These calculated values have been blurred a little, so none is exact

A H–Sc defect pair (H_i–Sc_Hf) in ferroelectric orthorhombic hafnium dioxide was studied in approximate HSE06, where its pair binding energy for Sc_Hf^- + H_i^- → (Sc_Hf-H_i)^2- (positive means attraction) equals -0.45 eV.